MnZrO3 [R3c] was studied in ML-r²SCAN, where its largest longitudinal g equals 36 mV m/N.